Machine-learning estimates, not calculations

LaMg(110) on a Nb2B3(010) substrate; surrogate r2SCAN+rVV10; ideal work of separation (W_sep) 3.1 J/m^2
Hf5Si3(10-10) on a niobium diboride (0001) substrate; surrogate r2SCAN+rVV10; ideal work of separation (W_sep) 4.9 J/m^2
I-4 Zr3Te(110) on Pm-3m KZnF3(110); surrogate r2SCAN+rVV10 (remark: this method failed a lab check: work of separation); ideal work of separation (W_sep) 2.2 J/m^2
niobium disilicide (0001) (C40 type) with an iridium(111) overlayer; surrogate r2SCAN+rVV10 (remark: this method has passed no lab check, and failed one on pairs that react); separation work 4.8 J/m^2
R-3 CrGeTe3(0001) on P-3m1 CaMg2N2(0001); surrogate r2SCAN+rVV10; ideal work of separation (W_sep) 0.5 J/m^2
P63/mmc TaS2(0001) on Im-3m W(111); surrogate r2SCAN+rVV10; ideal work of separation (W_sep) 2.4 J/m^2
praseodymium hexaboride (111) on a scandium monogermanide (001) substrate; surrogate r2SCAN+rVV10; ideal work of separation (W_sep) 1.7 J/m^2
Ta-ended tantalum nitride (10−11) (tungsten carbide structure) with a palladium(001) overlayer; surrogate r2SCAN+rVV10 (remark: this method has passed no lab check, and failed one on pairs that react); separation work 5.1 J/m^2